Estimates from a network trained on simulations for real and hypothetical materials.

KTbS2(10-14) (R-3m) with a barium molybdate (101) (I4_1/a) overlayer by ML-r²SCAN+rVV10 with HSE06 band edges (remark: 4f levels left out) -> valence band offset ΔEv (positive if lower in KTbS2) -2.8 eV